ML estimates for possibly hypothetical materials

When the KSb0.5Ta0.5O3–Ca0.5Ba0.5SnO3 heterointerface, coherently strained to (001)-oriented LaInO3 is calculated with an ML model of a dielectric-dependent hybrid+SOC (remark: this method failed a lab check), the band offset VBM(KTa0.5Sb0.5O3) − VBM(Ba0.5Ca0.5SnO3) is 0.2 eV. When β-Al0.5In0.5GaO3/β-Al0.25In0.5Ga1.25O3 on β-Ga2O3(−201) is calculated with an ML model of a dielectric-dependent hybrid+SOC (remark: this method failed a lab check), the band offset VBM(β-Al0.5In0.5GaO3) − VBM(β-Al0.25In0.5Ga1.25O3) is 0.0 eV. We ran an ML model of a dielectric-dependent hybrid+SOC on the β-Ga1.25Al0.75O3–β-Ga1.75In0.25O3 heterointerface, coherently strained to (−201)-oriented β-AlIn0.25Ga0.75O3 (remark: this method failed a lab check) and found that its band offset VBM(β-Al0.75Ga1.25O3) − VBM(β-In0.25Ga1.75O3) is -0.3 eV. We ran an ML model of a dielectric-dependent hybrid+SOC on the PbSnO3–SrTi0.75Hf0.25O3 heterointerface, coherently strained to (001)-oriented SrTiO3 (remark: this method failed a lab check) and found that its band offset VBM(PbSnO3) − VBM(SrHf0.25Ti0.75O3) is 0.6 eV. When LaScO3/PbZrO3 on LaAl0.25Sc0.75O3(001) is calculated with an ML model of a dielectric-dependent hybrid+SOC (remark: this method failed a lab check), the band offset VBM(LaScO3) − VBM(PbZrO3) is -0.8 eV. We ran an ML model of a dielectric-dependent hybrid+SOC on the PbHfO3–YScO3 heterointerface, coherently strained to (001)-oriented SrZrO3 (remark: this method failed a lab check) and found that its band offset VBM(PbHfO3) − VBM(YScO3) is 0.7 eV. When the PbHfO3–SrSn0.25Hf0.75O3 heterointerface, coherently strained to (001)-oriented LaAl0.75In0.25O3 is calculated with an ML model of a dielectric-dependent hybrid+SOC (remark: this method failed a lab check), the band offset VBM(PbHfO3) − VBM(SrHf0.75Sn0.25O3) is 1.5 eV. We ran an ML model of a dielectric-dependent hybrid+SOC on the β-Ga1.5Al0.5O3–β-Ga0.75Al1.25O3 heterointerface, coherently strained to (010)-oriented β-Al1.5Ga0.5O3 (remark: this method failed a lab check) and found that its band offset VBM(β-Al0.5Ga1.5O3) − VBM(β-Al1.25Ga0.75O3) is 0.2 eV. When the KNbO3–CaTi0.25Zr0.75O3 heterointerface, coherently strained to (001)-oriented KSbO3 is calculated with an ML model of a dielectric-dependent hybrid+SOC (remark: this method failed a lab check), the band offset VBM(KNbO3) − VBM(CaZr0.75Ti0.25O3) is 0.3 eV. We ran an ML model of a dielectric-dependent hybrid+SOC on CaZrO3/BiAl0.25Sc0.75O3 on BiGa0.75Sc0.25O3(001) (remark: this method failed a lab check) and found that its band offset VBM(CaZrO3) − VBM(BiAl0.25Sc0.75O3) is -1.4 eV. When the Bi0.5La0.5ScO3–PbTiO3 heterointerface, coherently strained to (001)-oriented SrTiO3 is calculated with an ML model of a dielectric-dependent hybrid+SOC (remark: this method failed a lab check), the band offset VBM(La0.5Bi0.5ScO3) − VBM(PbTiO3) is -0.1 eV. When the β-AlGa0.75In0.25O3–β-In0.5Al0.5GaO3 heterointerface, coherently strained to (010)-oriented β-Al1.5Ga0.5O3 is calculated with an ML model of a dielectric-dependent hybrid+SOC (remark: this method failed a lab check), the band offset VBM(β-AlIn0.25Ga0.75O3) − VBM(β-Al0.5In0.5GaO3) is -0.3 eV.